# Properties predicted by machine learning for known or invented materials (not first-principles results)

We ran ML-r2SCAN+rVV10 with HSE06 band edges on the Ta(110)–orthorhombic perovskite-type LaInO3(001) interface and found that its Schottky barrier to the conduction band is 0.73 eV. When the Rh(111)–γ-LiAlO2-type LiAlO2(100) interface is calculated with ML-r2SCAN+rVV10 with HSE06 band edges, the Schottky barrier to the conduction band is 2.71 eV. We ran ML-r2SCAN+rVV10 with HSE06 band edges on the TiAl(101)–berlinite-type AlPO4(10−12) interface and found that its Schottky barrier to the conduction band is 2.55 eV. We ran ML-r2SCAN+rVV10 with HSE06 band edges on Pt3Sn(111) on Ga2O3(01−12) (corundum structure) and found that its Schottky barrier to the conduction band is 1.66 eV. When the Cr(110)–matlockite-type LaOCl(001) interface is calculated with ML-r2SCAN+rVV10 with HSE06 band edges, the Schottky barrier to the conduction band is 1.39 eV. We ran ML-r2SCAN+rVV10 with HSE06 band edges on the Al(001)–X1 oxyorthosilicate-type La2SiO5(−101) interface and found that its Schottky barrier to the conduction band is 2.15 eV. We ran ML-r2SCAN+rVV10 with HSE06 band edges on Cu(111) on AlF3(10−10) (rhombohedral trifluoride structure) and found that its Schottky barrier to the conduction band is 2.50 eV. When Au(001) on SnO(001) (litharge structure) is calculated with ML-r2SCAN+rVV10 with HSE06 band edges, the Schottky barrier to the conduction band is -0.26 eV. We ran ML-r2SCAN+rVV10 with HSE06 band edges on Sb(0001) on Al2O3(11−20) (corundum structure) and found that its Schottky barrier to the conduction band is 3.26 eV. We ran ML-r2SCAN+rVV10 with HSE06 band edges on the Sn(100)–fluorite-type SrF2(111) interface and found that its Schottky barrier to the conduction band is 3.61 eV. We ran ML-r2SCAN+rVV10 with HSE06 band edges on the Cu(111)–SiO2(001) (α-cristobalite type) interface and found that its Schottky barrier to the conduction band is 3.45 eV. We ran ML-r2SCAN+rVV10 with HSE06 band edges on the Li(110)–thortveitite-type Sc2Si2O7(110) interface and found that its Schottky barrier to the conduction band is 0.98 eV.